# Surrogate-model predictions (not calculations)

| Formula | Space group | System | Functional | Surface energy [J m-2] |
|---|---|---|---|---|
| orthorhombic Ru5As3 | Pbam | (201) facet | ML-r²SCAN | 1.46 |